Pmmm KAuO2(010) on F-43m TiNiSn(100) | ML-r2SCAN+rVV10 with HSE06 band edges | VBO (KAuO2 relative to TiNiSn) -1.32 eV
monolayer GaTe on Pt3Sn(111) | ML-r2SCAN+rVV10 with HSE06 band edges (remark: this method failed a lab check) | n-type barrier height 0.75 eV
Rb4CaCl6 (R-3c) | ML-HSE06 hybrid DFT | high-frequency dielectric constant ε∞ 2.39
Cs18B2Te3S9 (Pc) | ML-r2SCAN+rVV10 (remark: without LO-TO splitting) | highest phonon wavenumber at q = 0 (without LO–TO splitting) 649 cm^-1
rhombohedral GeTe(11-20) covered by cubic Sr3SnO(110) | ML-r2SCAN+rVV10 with HSE06 band edges (remark: this method failed a lab check) | n-type barrier height 0.28 eV
β-Ga1.75In0.25O3/β-AlGaO3 heterostructure (substrate: β-In0.5Ga1.5O3(010)) | an ML model of a dielectric-dependent hybrid+SOC (remark: this method failed a lab check) | VBO (β-In0.25Ga1.75O3 relative to β-AlGaO3) -0.05 eV
amorphous SiO2/HfO2 interface modified by an oxide layer of 50 at.% Ca and 50 at.% Pm on a cation basis | ML-r2SCAN meta-GGA (remark: a learned potential made the glass; this method failed a lab check; the HfO2 is largely crystalline) | Vth shift -0.743 V
GaMoO2 (P-1) | ML-r2SCAN meta-GGA | Drude plasma frequency calculated with r2SCAN 4.02 eV
ScHfO2 (P63/mmc) | ML-r2SCAN+rVV10 | shear modulus of elasticity 111 GPa
PrOBr (P4/nmm), F_O, under the most favorable growth conditions for the defect | ML-r2SCAN+rVV10 with HSE06 band edges (remark: further charges may be stable) | E_form (EF at midgap) -1.59 eV
PdSb (P63/mmc), (0001) surface | ML-DFT (PBEsol) | E_vac − EF 4.69 eV
amorphous P60Si33Zn7 oxide | ML-r2SCAN+rVV10 (remark: a learned potential made the glass) | mass density 2.52 g cm⁻³